Output of a DFT surrogate for possibly hypothetical materials

[ML-r2SCAN] Co2CuMo7Ir (R-3m): G-modulus = 109 GPa